Every entry in this file is a machine-learned estimate of what the listed functional would return, not a calculated or measured result. Some random noise has been added.

For NiAl(110) on Ti2N(110) (anti-rutile structure) with 12.7 atoms/nm² of N trapped beneath the film (remark: not checked against measurements), the ML-predicted DFT (r2SCAN) work of adhesion (energy per area to part the interface into relaxed surfaces, leaving the impurity where the energy is lower) is about 1.5 J/m^2.
When a film of Pd(001) on MoO2(100) (tugarinovite structure) with P at 1.10 monolayer coverage at the interface (remark: not checked against measurements) is treated with ML-predicted DFT (r2SCAN), the relaxed adhesion energy (work per area to split the interface, minimized over which surface keeps the impurity) is 0.62 J/m^2.
With ML-predicted r2SCAN+rVV10, the interfacial work of separation (both surfaces relaxed, impurity retained by the one that binds it more strongly) for Ti(0001)/WC-ended W2C(110) (ζ-Fe2N structure) with 6.3e14 Zr atoms per square centimetre between film and substrate (remark: this method has passed no lab check, and failed one on pairs that react) is 3.86 J/m^2.
Modelling the Ag(001)/Si-ended V3Si(111) (A15 structure) interface with 7.9 atoms/nm² of P (remark: this method has passed no lab check, and failed one on pairs that react) with ML-predicted r2SCAN+rVV10, one finds that the relaxed interfacial work of separation is 1.2 J/m^2.
[ML-predicted r2SCAN+rVV10] The interfacial work of separation (both surfaces relaxed, impurity retained by the one that binds it more strongly) for the interface between Cu(001) and Si2N2O(010) (sinoite structure) containing 11.6 atoms/nm² of B (remark: this method failed its lab check) is about 2.4 J/m^2.
With the ML-predicted r2SCAN+rVV10 functional, the separation energy per unit area (after relaxation, impurity kept on the side that minimizes the energy) for the interface between Ag(111) and MgAl2O4(001) (spinel structure) containing a sheet density of 8.4e14 Zr atoms per cm² (remark: this method failed a lab check: a work of adhesion's change between two substrates) works out to 1.5 J/m^2.
Turning to the Ru(0001)/LiAlO2(100) (γ-LiAlO2 structure) interface after the addition of 13.5 H atoms per square nanometre (remark: not checked against measurements), the ML-predicted DFT (r2SCAN) relaxed film-substrate work of separation amounts to 0.25 J/m^2.
When B-ended NbB2(0001) (aluminium diboride structure) coated with Au(001), with a sheet density of 4.0e14 S atoms per cm² at the boundary (remark: not checked against measurements) is treated with ML-predicted DFT (r2SCAN), the work of separation after relaxation is about 0.65 J/m^2.
The work of adhesion (energy per area to part the interface into relaxed surfaces, leaving the impurity where the energy is lower) that ML-predicted DFT (r2SCAN) assigns to Pd(111) on La2O3(0001) (A-type sesquioxide structure) with an amount of H equivalent to 1/4 ML trapped beneath the film (remark: not checked against measurements) is 1.0 J/m^2.
We report the ML-predicted DFT (r2SCAN) relaxed work of separation (impurity left on the energetically preferred surface) for a layer of Re(0001) on a substrate of Si3N4(0001) (β-silicon nitride structure) with Cl at an areal density of 2.0 nm^-2 sandwiched between them (remark: not checked against measurements) as 2.10 J/m^2.
Using ML-predicted DFT (r2SCAN), we find that the relaxed separation energy per unit area for Ni(001) in contact with Y2SiO5(001) (X2 oxyorthosilicate structure) across an interface containing S at a dose of 4.1e14 cm^-2 (remark: not checked against measurements) is 0.46 J/m^2.
The ML-predicted DFT (r2SCAN) prediction for the work of separation (relaxed, with the impurity staying on whichever surface gives the lower energy) of an interface holding Cl at a dose of 3.0e14 cm^-2 between Ag(111) and ZrO2(-111) (baddeleyite structure) (remark: not checked against measurements) is 0.1 J/m^2.
The ML-predicted r2SCAN+rVV10 number for the interfacial work of separation (both surfaces relaxed, impurity retained by the one that binds it more strongly) of the In(101)/La-ended La2SiO5(010) (X1 oxyorthosilicate structure) boundary decorated with 6.5 atoms/nm² of Cl (remark: this method failed a lab check: a work of adhesion's change between two substrates) is 0.9 J/m^2.
At the ML-predicted DFT (r2SCAN) level, the work of adhesion (energy per area to part the interface into relaxed surfaces, leaving the impurity where the energy is lower) for Cu(001) on Mo2C(111) (ζ-Fe2N structure) with 6.1 F atoms per square nanometre where the two meet (remark: not checked against measurements) is about 0.6 J/m^2.
ML-predicted r2SCAN+rVV10 relaxed work of separation (cost per unit area of detaching the film, with the impurity on the more favourable face) for the RuAl(110)/VC(001) (rock salt structure) interface with an amount of B equivalent to 0.33 ML (remark: this method has passed no lab check, and failed one on pairs that react): 3.15 J/m^2.
This section concerns Nb(110) on BaO-ended BaTiO3(001) (cubic perovskite structure) with 1.1e15 F atoms per square centimetre trapped beneath the film (remark: not checked against measurements), whose separation energy per unit area (after relaxation, impurity kept on the side that minimizes the energy) in ML-predicted DFT (r2SCAN) is 0.78 J/m^2.
